According to an ML model of a dielectric-dependent hybrid + SOC, the β-AlInxGa1−xO3 (x = 0.25)–β-Al1.5In0.25Ga0.25O3 heterointerface, pseudomorphic on β-Al0.75Ga1.25O3(001) (remark: this method failed a lab check) has a barrier height for holes going from β-AlIn0.25Ga0.75O3 to β-Al1.5In0.25Ga0.25O3 of 0.17 eV. According to an ML model of a dielectric-dependent hybrid + SOC, β-Al0.5In0.25Ga1.25O3/β-Al1.25Ga0.75O3 on β-Ga2O3(−201) (remark: this method failed a lab check) has a barrier height for holes going from β-Al0.5In0.25Ga1.25O3 to β-Al1.25Ga0.75O3 of 0.43 eV. According to an ML model of a dielectric-dependent hybrid + SOC, the β-(AlxGa1−x)2O3 (x = 0.125)–β-AlxIn1−xGaO3 (x = 0.5) heterointerface, pseudomorphic on β-Al0.25Ga1.75O3(−201) (remark: this method failed a lab check) has a barrier height for holes going from β-Al0.25Ga1.75O3 to β-Al0.5In0.5GaO3 of -0.44 eV. At the ML model of a dielectric-dependent hybrid + SOC level, BaZr0.25Ge0.75O3/Ba0.5Pb0.5SnO3 on LaInO3(001) (remark: this method failed a lab check) shows a barrier height for holes going from BaZr0.25Ge0.75O3 to Ba0.5Pb0.5SnO3 of 0.09 eV. At the ML model of a dielectric-dependent hybrid + SOC level, the BaxPb1−xTiO3 (x = 0.5)–CaTiO3 heterointerface, pseudomorphic on SrTiO3(001) (remark: this method failed a lab check) shows a barrier height for holes going from Ba0.5Pb0.5TiO3 to CaTiO3 of 1.05 eV. According to an ML model of a dielectric-dependent hybrid + SOC, the CaZrO3–AgTaxNb1−xO3 (x = 0.5) heterointerface, pseudomorphic on La0.5Y0.5Al0.5Sc0.5O3(001) (remark: this method failed a lab check) has a barrier height for holes going from CaZrO3 to AgTa0.5Nb0.5O3 of -1.17 eV. According to an ML model of a dielectric-dependent hybrid + SOC, Ba0.5Pb0.5TiO3/LaAl0.5Y0.5O3 on BiAl0.25Sc0.75O3(001) (remark: this method failed a lab check) has a barrier height for holes going from Ba0.5Pb0.5TiO3 to LaAl0.5Y0.5O3 of 0.96 eV. At the ML model of a dielectric-dependent hybrid + SOC level, the PbSnO3–BaTiO3 heterointerface, pseudomorphic on NaTaO3(001) (remark: this method failed a lab check) shows a barrier height for holes going from PbSnO3 to BaTiO3 of 0.30 eV.